According to ML-r2SCAN+rVV10, RhCo₂Se₆ (C2/m) has a shear modulus of 36.4 GPa.